Machine-learning estimates

When Sc5Ge3Se in P63/mcm is calculated with ML-r²SCAN, the interband ε2 at 1 eV is 20.1. When ScCa2Ru3 in P-3m1 is calculated with ML-r²SCAN, the interband ε2 at 1 eV is 23.9. When Zn5Pd6Mg in Cmmm is calculated with ML-r²SCAN, the interband ε2 at 1 eV is 14.2. When RuCaSe in P-62m is calculated with ML-r²SCAN, the interband ε2 at 1 eV is 9.6. When Au4Rh4Sn5TiLa2 in Cm is calculated with ML-r²SCAN, the interband ε2 at 1 eV is 32.6. We ran ML-r²SCAN on AlMg8 in R-3 and found that its interband ε2 at 1 eV is 65. When In5ScS4 in C2/m is calculated with ML-r2SCAN+rVV10, the interband ε2 at 1 eV is 15.4. We ran ML-r²SCAN on Zn4Pt3ZrLa2 in P-4m2 and found that its interband ε2 at 1 eV is 38.3. When LaTa2As in Cmcm is calculated with ML-r²SCAN, the interband ε2 at 1 eV is 27.0. We ran ML-r²SCAN on Mg4PaSi3 in P4/mmm and found that its interband ε2 at 1 eV is 18.9. When Cu3Rh4MgY2 in P-4m2 is calculated with ML-r²SCAN, the interband ε2 at 1 eV is 40.5. When MgPdAl14 in P4/mmm is calculated with ML-r²SCAN, the interband ε2 at 1 eV is 86.